## AgSn2Sb3 (Cc), (010) facet
ML-DFT (r2SCAN) results
r2SCAN Ead(CO): -0.4 eV

## amorphous SiO2–HfO2 dielectric stack incorporating a layer of Gd–C–O with cation fractions of 75% Gd and 25% C
ML-DFT (r2SCAN) results
remark: a learned potential made the glass; this method failed a lab check; the HfO2 is largely crystalline
ΔVt: -0.45 V

## amorphous Al0.8Sm0.2O1.5/4H-SiC interface
ML-r²SCAN with hybrid band edges results
remark: a learned potential made the glass; this method failed a lab check; 4f levels left out
conduction band discontinuity (Al0.8Sm0.2O1.5 relative to 4H-SiC): 0.9 eV

## SnPo7O16 (R3m)
ML-hybrid DFT (HSE06) results
predicted E_gap: 3.5 eV

## Nb2Se6I homobilayer
ML-r²SCAN+rVV10 results
remark: this method failed a lab check
interlayer separation energy: 0.29 J/m²

## Be5Sb2Te4 (I4_1/amd)
ML-DFT (r2SCAN) results
bulk modulus B: 57 GPa

## a-Te0.64Hf0.36O2
ML-DFT (r2SCAN) results
remark: a learned potential made the glass
low-frequency dielectric constant: 17

## HfNb on amorphous SiO2
ML-DFT (r2SCAN) results
remark: a learned potential made the glass
work of adhesion Wad for rigid separation: 3.0 J/m²